Calculated results with some random noise added

| Formula | Symmetry | System | Theory | Migration enthalpy (within the (0 0 1) plane) [eV] |
|---|---|---|---|---|
| WS2 | P63/mmc | migration of interstitial Be, bulk 2H, charge +2 | approximate r2SCAN | 0.57 |